Estimated by a model fitted to DFT

According to ML-estimated r2SCAN+rVV10, K (110) deposited on orthorhombic perovskite-type LaScO₃ (001) (remark: this method failed a lab check: a work of adhesion's change between two substrates) has a work of separation of 0.46 J/m².
At the ML-estimated r2SCAN+rVV10 level, tetragonal BaNb₇O₉ (001) on top of tetragonal V₃B₂ (100) shows a work of separation of 2.86 J/m².
According to ML-estimated r2SCAN+rVV10, NaCl-type TbTe (100) on top of orthorhombic P (010) (remark: this method failed a lab check: work of separation) has a work of separation of 0.83 J/m².
At the ML-estimated r2SCAN+rVV10 level, tetragonal Ca₂ZnN₂ (001) on top of monoclinic ZnV₂O₆ (10-1) shows a work of separation of 0.93 J/m².
At the ML-estimated r2SCAN+rVV10 level, face-centered cubic Ag (111) on top of cubic Sr₃SnO (100) shows a work of separation of 1.52 J/m².
At the ML-estimated r2SCAN+rVV10 level, orthorhombic MoP₂ (111) on top of body-centered tetragonal In (110) shows a work of separation of 1.5 J/m².
At the ML-estimated r2SCAN+rVV10 level, P63/mmc Hf(10-11) on I4/mcm CuAl2(211) shows a work of separation of 3.54 J/m².
According to ML-estimated r2SCAN+rVV10, orthorhombic perovskite SrRuO₃ (100) on top of tetragonal ZnSnP₂ (110) (remark: this method failed a lab check: work of separation) has a work of separation of 1.55 J/m².
According to ML-estimated r2SCAN+rVV10, trigonal V₆C₅ (0001) on top of tetragonal MnF₂ (101) (remark: this method failed a lab check: work of separation) has a work of separation of 1.7 J/m².
According to ML-estimated r2SCAN+rVV10, trigonal CaZn₂As₂ (10-11) on top of wurtzite-stannite Cu₂MgSiSe₄ (010) has a work of separation of 0.47 J/m².
According to ML-estimated r2SCAN+rVV10, tetragonal CoGa₃ (111) on top of MAX-phase Ti₂GaN (0001) has a work of separation of 4.01 J/m².
According to ML-estimated r2SCAN+rVV10, pyrochlore Bi₂Ru₂O₇ (111) on top of hexagonal ZnS (0001)A (remark: this method failed a lab check: work of separation) has a work of separation of 1.34 J/m².